Estimated by a model fitted to DFT

{"formula": "Pm-3m HoHg(111) on Fm-3m TbTe(100)", "xc": "ML-predicted r2SCAN+rVV10", "ideal work of separation [J/m^2]": 1.43}
{"formula": "Nb3Sn (110) [Pm-3n] on a NdZn (110) [Pm-3m] substrate", "xc": "ML-predicted r2SCAN+rVV10", "ideal work of separation [J/m^2]": 3.12}